ML-DFT-r2SCAN predicts that amorphous Ni93N5P2 (remark: a learned potential made the glass; the modulus is about 15% above a fully relaxed glass's) has an E of 125 GPa.
ML-DFT-HSE06 predicts that the point defect Mg(Ga) in As1 Ga2 P1 (R3m) (remark: further charges may be stable) has an E(0/-) - E_VBM of 0.03 eV.
ML-r2SCAN0 gives Al2 Ca1 O12 Sc2 Si2 Sr1 (C2) an E_f of -3.48 eV/atom.
ML-r2SCAN+rVV10 predicts that Co5 La6 N5 Sc4 (P-62m) has an E_f of -0.89 eV/atom.
ML-r2SCAN with HSE06 band edges predicts that Si on As's site in CaAs2 (Cc) (in the growth that favours it most) (remark: further charges may be stable) has a defect formation enthalpy with the Fermi energy at midgap of 1.40 eV.
ML-r2SCAN+rVV10 predicts that bilayer Hf2PTe2 (remark: this method failed a lab check) has a W_sep of 0.355 J/m².
ML-DFT-HSE06 predicts that Cl5 Fr2 Sb1 (I4mm) has an estimated electronic band gap of 4.13 eV.
ML-DFT-r2SCAN gives C1 Nb1 (Fm-3m) (remark: without LO-TO splitting) a highest Γ-point phonon frequency of 486 1/cm.
ML-r2SCAN+rVV10 gives the HfTe2/α-In2Se3 monolayer (octahedral In down) junction an unrelaxed separation energy per unit area of 0.29 J/m².
ML-DFT-r2SCAN predicts that Al alloyed with Sn (T = 550 K) has a grain boundary segregation free energy of -0.67 eV.
ML-r2SCAN+rVV10 with HSE06 band edges predicts that V3B2(100)/monoclinic HfZrO4(001) [ferroelectric hafnia (100)] (remark: this method failed a lab check) has a ΦBn of 1.46 eV.
ML-r2SCAN+U gives Ba6 Lu2 O17 Ti4 (P63/mmc) a B0 of 116 GPa.
ML-r2SCAN+rVV10 gives Bi1 Pt1 Ti1 (R-3m) an estimated electronic band gap of 0.00 eV.
ML-DFT-PBEsol gives Rh2Be2Si (I4/mmm) a B0 of 216 GPa.
ML-DFT-r2SCAN predicts that PdGe/AlSb(001) has an interfacial energy per unit area (γ_int) of 0.39 J/m².
ML-DFT-HSE06 gives O6 Sr4 Zr1 (R-3c) a high-frequency dielectric constant ε∞ of 3.59.
ML-r2SCAN+rVV10 gives Bi3 In3 Sr2 (P-62m) an E_f of -0.51 eV/atom.
ML-DFT-r2SCAN predicts that Y2Pt4Ga5 (Fmmm) has a B0 of 129 GPa.
ML-DFT-HSE06 gives a (001)-oriented Ba3 Cu6 S10 Se3 Sr7 surface (P21/m) (from the bulk band edges) an ionization potential (IP) of 3.92 eV.
ML-DFT-r2SCAN gives Pt4Cu3 (C2/m) an estimated electronic band gap of 0.00 eV.
ML-PBEsol with spin–orbit coupling gives W1 Zr1 (Fd-3m) an intrinsic resistivity at 300 K of 22.0 micro-ohm cm.
ML-r2SCAN+rVV10 with HSE06 band edges gives Nb(111)/InGaSb2(100) [zincblende (110)] (remark: this method failed a lab check) a ΦBn of 0.01 eV.
ML-r2SCAN+rVV10 predicts that a (120)-oriented Br2 C1 F2 surface (Fdd2) has a surface energy σ of 0.10 J/m².
ML-r2SCAN+rVV10 with HSE06 band edges predicts that NbGa3(101)/AlSb(110) (remark: this method failed a lab check) has a ΦBn of 0.91 eV.